Formula & Space group & Functional & Result \\
\hline
Cu$_2$AgRb$_2$I$_6$ & C2/m & ML-r2SCAN+rVV10 & formation energy -0.71 eV per atom \\
Zn$_2$V$_2$O$_7$(021) deposited on PbS(110) & - & ML-r2SCAN+rVV10 with HSE06 band edges & valence offset (film less substrate) -3.17 eV \\